Estimates for ideal, clean interfaces

estimated r²SCAN+rVV10 predicts that the CrB-type NiB (010)/cubic InP (100) interface (remark: this method failed a lab check: work of separation) has a work of separation (WoS) of 2.2 J/m².
estimated r²SCAN+rVV10 gives the tetragonal ZrSiS (001)/hexagonal YCu5 (10-10) interface a work of separation (WoS) of 1.8 J/m².
estimated r²SCAN+rVV10 predicts that the fcc Cu (111)/L12 ScRh3 (100) interface has a work of separation (WoS) of 3.8 J/m².
estimated r²SCAN+rVV10 gives the cubic NiAl (110)/hexagonal HfB2 (11-20) interface a work of separation (WoS) of 3.6 J/m².
estimated r²SCAN+rVV10 gives the tetragonal Zr2Ni (101)/trigonal Ti6O (0001) interface a work of separation (WoS) of 3.8 J/m².
estimated r²SCAN+rVV10 gives the orthorhombic SrSnO3 (001)/B1 LiF (100) interface a work of separation (WoS) of 0.5 J/m².
estimated r²SCAN+rVV10 predicts that P-3m1 MgI2(0001) on R-3 NaBiO3(0001) has a work of separation (WoS) of 0.2 J/m².
estimated r²SCAN+rVV10 gives the orthorhombic Cu3Sn (100)/monoclinic ZnV2O6 (201) interface (remark: this method failed a lab check: work of separation) a work of separation (WoS) of 0.8 J/m².
estimated r²SCAN+rVV10 gives C2/m AlNbO4(20-1) on C2/c BiO2(100) a work of separation (WoS) of 1.1 J/m².
estimated r²SCAN+rVV10 gives the hexagonal Ti (0001)/tetragonal AgAlSe2 (103) interface (remark: this method failed a lab check: work of separation) a work of separation (WoS) of 2.8 J/m².
estimated r²SCAN+rVV10 gives the hexagonal Cd (0001)/trigonal CaMg2Sb2 (10-11) interface (remark: this method failed a lab check: work of separation) a work of separation (WoS) of 0.7 J/m².
estimated r²SCAN+rVV10 gives C40-structured VSi2 (0001) with a Zr (0001) overlayer (remark: this method has passed no lab check, and failed one on pairs that react) an interfacial cleavage energy of 4 J/m².
estimated r²SCAN+rVV10 gives the hexagonal MoP (0001)/cubic ScAl3 (111) interface a work of separation (WoS) of 4.2 J/m².
estimated r²SCAN+rVV10 gives the orthorhombic Cu2GeTe3 (010)/tetragonal Bi2O2Se (103) interface (remark: this method failed a lab check: work of separation) a work of separation (WoS) of 0.5 J/m².
estimated r²SCAN+rVV10 gives the perovskite Ti3AlN (110)/hexagonal LaSeF (10-14) interface (remark: this method failed a lab check: work of separation) a work of separation (WoS) of 2.2 J/m².
estimated r²SCAN+rVV10 predicts that the tetragonal ZrAl3 (001)/hexagonal Ta2AlC (0001) interface has a work of separation (WoS) of 4.3 J/m².
estimated r²SCAN+rVV10 predicts that the cubic Laves phase YNi2 (100)/tetragonal NbP (001) interface has a work of separation (WoS) of 3.6 J/m².
estimated r²SCAN+rVV10 predicts that La-terminated X1 oxyorthosilicate-structured La2SiO5 (010) with a Ga (010) overlayer (remark: this method failed a lab check: a work of adhesion's change between two substrates) has an interfacial cleavage energy of 1 J/m².
estimated r²SCAN+rVV10 gives the tetragonal Mo5Ge3 (100)/hexagonal V2AlC (0001) interface a work of separation (WoS) of 3.6 J/m².
estimated r²SCAN+rVV10 gives the cubic Si (100)/stannite-type Cu2CdGeTe4 (001) interface a work of separation (WoS) of 1.3 J/m².
estimated r²SCAN+rVV10 gives La(111) on TiO2(001) (anatase structure) (remark: this method failed a lab check: a work of adhesion's change between two substrates) an interfacial cleavage energy of 2.1 J/m².
estimated r²SCAN+rVV10 gives wurtzite-structured AlN (10−10) with a Na (110) overlayer (remark: this method failed its lab check) an interfacial cleavage energy of 1 J/m².
estimated r²SCAN+rVV10 predicts that the cubic VN (100)/rhombohedral Bi (01-12) interface has a work of separation (WoS) of 0.8 J/m².
estimated r²SCAN+rVV10 predicts that the cubic Ni3Ge (111)/tetragonal SrHBr (001) interface (remark: this method failed a lab check: work of separation) has a work of separation (WoS) of 0.4 J/m².
estimated r²SCAN+rVV10 gives the pyrochlore Bi2Ru2O7 (100)/hexagonal CdSe (11-20) interface (remark: this method failed a lab check: work of separation) a work of separation (WoS) of 1 J/m².
estimated r²SCAN+rVV10 predicts that the hexagonal Mg (0001)/cubic ZrRh3 (111) interface has a work of separation (WoS) of 2.9 J/m².
estimated r²SCAN+rVV10 predicts that the β-BaO2H2 (001)/monoclinic BiO2 (111) interface has a work of separation (WoS) of 1.3 J/m².
estimated r²SCAN+rVV10 gives the marcasite-type NiSb2 (010)/C-type Dy2O3 (110) interface (remark: this method failed a lab check: work of separation) a work of separation (WoS) of 1 J/m².
estimated r²SCAN+rVV10 gives the β-Co (111)/CsCl-type TiRe (110) interface a work of separation (WoS) of 5.2 J/m².
estimated r²SCAN+rVV10 predicts that C2/m CuAl(11-2) on Imma BaAg2(112) has a work of separation (WoS) of 1.9 J/m².
estimated r²SCAN+rVV10 predicts that the tetragonal NbRu (110)/tetragonal K2PdCl4 (111) interface (remark: this method failed a lab check: work of separation) has a work of separation (WoS) of 1.9 J/m².
estimated r²SCAN+rVV10 predicts that the tetragonal Y2BiO2 (103)/rhombohedral LaCuO2 (01-12) interface (remark: this method failed a lab check: work of separation) has a work of separation (WoS) of 1.1 J/m².